* copper cadmium oxide Cu2Cd2O5 [I41/amd, no. 141], at 300 K: ML-DFT-r2SCAN isotopically pure lattice thermal conductivity 7 W/(m K)
* Cr4Ta11 intermetallic [P-1, no. 2]: ML-DFT-r2SCAN shear modulus 74 GPa